ML estimates for real and hypothetical materials.

- Ca2Y2RuPt3 in P3: ML-r²SCAN longitudinal sound velocity 3.86 km/s